Crystal  Symmetry  Case  Theory  E_vac − E_CBM [eV]
monoclinic In2MgSe2Te2(010) surface  #5  from the bulk band edges  ML-HSE06  4.27
triclinic Y4O7(100) surface  #2  from the bulk band edges  ML-r2SCAN  1.46
Cs2Ge4O7  P-3m1  (10-15) surface, from the bulk band edges  ML-HSE06  1.39
rhombohedral Ba3InB3O9(11-20) surface  #148  from the bulk band edges  ML-r2SCAN  -0.44
monoclinic Ti2BiGdO7(10-1) surface  #4  from the bulk band edges  ML-r2SCAN+U+rVV10  3.44
Ca4TeO7  F-43m  (110) surface, from the bulk band edges  ML-HSE06  1.26
tetragonal SnSe(116) surface  #131  from the bulk band edges  ML-HSE06  4.09
orthorhombic Al2LiO2N(120) surface  #26  from the bulk band edges  ML-r2SCAN+rVV10  1.50
monoclinic FeCuLi2F7(20-1) surface  #15  from the bulk band edges  ML-HSE06  5.30
orthorhombic AuCdKS2(241) surface  #67  from the bulk band edges  ML-r2SCAN+rVV10  2.49
Cd3BeS4  P-43m  (210) surface, from the bulk band edges  ML-HSE06  4.00
hexagonal Mg3LaSb3(10-12) surface  #194  from the bulk band edges  ML-HSE06  3.47
monoclinic MoLaO4F(010) surface  #14  from the bulk band edges  ML-HSE06  3.68
MnO2  C2  (001) surface, from the bulk band edges  ML-r2SCAN  6.78
orthorhombic CdHg2TeS2(100) surface  #36  from the bulk band edges  ML-HSE06  4.95
orthorhombic Zn3MgTe4(110) surface  #31  from the bulk band edges  ML-HSE06  3.22
rhombohedral RuTlF6(10-10) surface  #148  from the bulk band edges  ML-HSE06  6.29
tetragonal AlAgS2(102) surface  #122  from the bulk band edges  ML-r2SCAN  3.98
rhombohedral Ti3AlO6(3-2-12) surface  #148  from the bulk band edges  ML-HSE06  2.84
Y3AsO7  P3c1  (01-16) surface, from the bulk band edges  ML-r2SCAN  2.50
tetragonal In2CaSe4(110) surface  #97  from the bulk band edges  ML-r2SCAN+rVV10  3.96
Mn4Al2SnCO14  Cm  (10-1) surface, from the bulk band edges  ML-HSE06  4.98
orthorhombic Y2Sr2O5(101) surface  #58  from the bulk band edges  ML-HSE06  0.36
orthorhombic Cs2S2(101) surface  #71  from the bulk band edges  ML-HSE06  0.70